Within ML-r²SCAN, Pt9Cu2Ag (P4/mmm) is found to have an incompressibility of 239 GPa.